AlNi2B (No. 62) was studied in ML-r²SCAN, where its mean atomic volume equals 10.02 A^3/atom.
KAlO2 (R-3m) was studied in ML-r²SCAN, where its E_g (r2SCAN, no SOC) equals 5.01 eV.
Gd2TeO6 (No. 136) was studied in ML-r2SCAN with independent particles and HSE06's gap, where its reciprocal dispersive power equals 42.2.
Within ML-r2SCAN+rVV10, hexagonal Ru (10-11)/tetragonal HgI2 (001), lattice match 2 is found to have a closest atomic contact across the interface of 2.63 Å.
LiMg4Zn2H13 (No. 194) was studied in ML-HSE06, where its estimated band-gap energy (incl. SOC) equals 4.23 eV.
Y2Cu2Bi (No. 127) was studied in ML-r2SCAN+rVV10, where its R at λ = 650 nm equals 53.7 %.
Within ML-r²SCAN, Ti5Mn2Ga (No. 139) (remark: probably metallic, and in good metals electrons carry most of the heat) is found to have a κ_L,min of 1.20 W/m·K.
Mg6Cd23SnSe30 (No. 1) was studied in ML-HSEsol, where its magnetic moment equals 0.000 μB/atom.
Within ML-r2SCAN+rVV10, Ba3Zr3Sb4Pd9Pb2 (No. 11) is found to have an unscreened Drude plasma energy of 2.40 eV.
Within ML-HSE06, TaSeI3 (No. 15) is found to have an estimated band-gap energy (incl. SOC) of 1.50 eV.
Within ML-r²SCAN, Ca2TiO4 (No. 55) is found to have a combined IR intensity of all vibrational modes of 7722 km/mol.
SnP2O4 (No. 36) was studied in ML-r2SCAN shifted to the HSE06 gap, where its lowest photon energy with direct absorption coefficient α_dir ≥ 10 μm⁻¹ equals 4.71 eV.